Estimates for ideal, clean interfaces

| crystal | method | remark | result |
|---|---|---|---|
| hexagonal Zn (0001) grown on hexagonal Nb5N6 (0001) | ML-r2SCAN+rVV10 | - | work of separation per unit area 2 J m⁻² |
| hexagonal GaS (0001) grown on cubic GaSb (100) | ML-r2SCAN+rVV10 | - | work of separation per unit area 0.2 J m⁻² |
| fcc Al (100) grown on monoclinic NbSb2 (20-1) | ML-r2SCAN+rVV10 | - | work of separation per unit area 1.6 J m⁻² |
| tetragonal Mn2Au (001) grown on cubic ZrRh3 (110) | ML-r2SCAN+rVV10 | - | work of separation per unit area 4.3 J m⁻² |
| orthorhombic W2C (010) grown on cubic LaMg2 (111) | ML-r2SCAN+rVV10 | - | work of separation per unit area 3.6 J m⁻² |
| fcc Pb (111) grown on hexagonal VB2 (10-11) | ML-r2SCAN+rVV10 | - | work of separation per unit area 1.5 J m⁻² |
| fluorite-type NiSi2 (111) grown on α-Ga (001) | ML-r2SCAN+rVV10 | - | work of separation per unit area 1.5 J m⁻² |
| Mo (110) in contact with Ta-terminated TaB2 (0001) | ML-r2SCAN+rVV10 | this method has passed no lab check, and failed one on pairs that react | interface separation energy 5.6 J m⁻² |
| Pm-3m ZrRh3(100) on Fd-3m Ge(110) | ML-r2SCAN+rVV10 | this method failed a lab check: work of separation | work of separation per unit area 4.1 J m⁻² |
| cubic LaPt2 (111) grown on cubic YPt3 (100) | ML-r2SCAN+rVV10 | - | work of separation per unit area 4.1 J m⁻² |
| orthorhombic Ag3Sn (021) grown on rhombohedral Fe2O3 (10-11) | ML-r2SCAN+rVV10 | this method failed a lab check: work of separation | work of separation per unit area 1.3 J m⁻² |
| monoclinic Sr2Ru3O10 (100) grown on orthorhombic YSi (001) | ML-r2SCAN+rVV10 | - | work of separation per unit area 2.8 J m⁻² |
| CrB-type NiB (010) grown on tetragonal BaNb4O6 (100) | ML-r2SCAN+rVV10 | - | work of separation per unit area 3.5 J m⁻² |
| chalcopyrite CaGeN2 (110) grown on orthorhombic BaSi2O5 (100) | ML-r2SCAN+rVV10 | - | work of separation per unit area 0.7 J m⁻² |
| trigonal BaZnO2 (01-12) grown on orthorhombic RbO (001) | ML-r2SCAN+rVV10 | - | work of separation per unit area 0.4 J m⁻² |
| cubic PdCu3 (110) grown on fcc Cu (100) | ML-r2SCAN+rVV10 | - | work of separation per unit area 3.5 J m⁻² |
| CsCl-type PrCd (100) grown on cubic CuI (100) | ML-r2SCAN+rVV10 | this method failed a lab check: work of separation | work of separation per unit area 1.9 J m⁻² |
| cubic NaCl (100) grown on tetragonal KN3 (112) | ML-r2SCAN+rVV10 | - | work of separation per unit area 0.2 J m⁻² |
| delafossite PtCoO2 (01-12) grown on tetragonal Zr3Te (101) | ML-r2SCAN+rVV10 | - | work of separation per unit area 3.2 J m⁻² |
| rock-salt ThSe (100) grown on rhombohedral InSe (0001) | ML-r2SCAN+rVV10 | this method failed a lab check: work of separation | work of separation per unit area 0.4 J m⁻² |
| P21/m Pt6Si5(001) on P63/mmc Co(10-10) | ML-r2SCAN+rVV10 | - | work of separation per unit area 4.3 J m⁻² |
| cubic CuBr (110) grown on triclinic Ca2V2O7 (001) | ML-r2SCAN+rVV10 | - | work of separation per unit area 0.3 J m⁻² |
| hexagonal TaB2 (10-11) grown on bcc Cr (110) | ML-r2SCAN+rVV10 | - | work of separation per unit area 4.7 J m⁻² |
| P4/mmm PdHg(110) on Fm-3m Au(100) | ML-r2SCAN+rVV10 | - | work of separation per unit area 2.2 J m⁻² |
| rock-salt ThSe (100) grown on rhombohedral KNdTe2 (10-14) | ML-r2SCAN+rVV10 | this method failed a lab check: work of separation | work of separation per unit area 0.6 J m⁻² |
| orthorhombic BaTiO3 (010) grown on hexagonal SrIn2P2 (10-10) | ML-r2SCAN+rVV10 | - | work of separation per unit area 0.6 J m⁻² |
| Heusler Co2MnGe (110) grown on hexagonal Nb3S4 (10-10) | ML-r2SCAN+rVV10 | - | work of separation per unit area 2 J m⁻² |
| fcc Pd (111) grown on 1T-PtTe2 (0001) | ML-r2SCAN+rVV10 | - | work of separation per unit area 2 J m⁻² |
| cubic La (100) grown on cubic ScS (100) | ML-r2SCAN+rVV10 | - | work of separation per unit area 1.7 J m⁻² |
| orthorhombic PdGe (101) grown on tetragonal Mo2B (101) | ML-r2SCAN+rVV10 | - | work of separation per unit area 3.6 J m⁻² |
| Cr (110) in contact with B-terminated Ta2B (001) | ML-r2SCAN+rVV10 | this method has passed no lab check, and failed one on pairs that react | interface separation energy 4.8 J m⁻² |
| MAX-phase Ti2AlN (0001) grown on fcc Pd (110) | ML-r2SCAN+rVV10 | - | work of separation per unit area 5.4 J m⁻² |